Ni(111)/monoclinic tungsten trioxide-type WO3(010) interface | ML-r2SCAN+rVV10 with HSE06 band edges | n-SBH: -0.02 eV